- SrCeO2Se (P3m1): ML-r²SCAN electron band mass 25.8 m0
- Zr5Te3O2F10 (Pc): ML-r²SCAN low-frequency dielectric constant 17.9
- Mg4V2O9 (Pmc21), (001) surface, from the bulk band edges: ML-HSE06 ionization energy 8.17 eV
- hexagonal perovskite Ba5Ta4O15: ML-r²SCAN (remark: without LO-TO splitting) highest optical phonon frequency at Γ 855 cm-1
- BH12C9N3F5 (P2): ML-HSE06 high-frequency relative permittivity 2.46
- Ra2LaCu2TaO8 (P41): ML-r²SCAN (remark: without LO-TO splitting) highest optical phonon frequency at Γ 749 cm-1
- SrZr2Pd2W (C2/m): ML-r²SCAN heat of formation -0.34 eV/atom
- SrZr4(PO4)6 (R3m): ML-r²SCAN bulk modulus B_0 100 GPa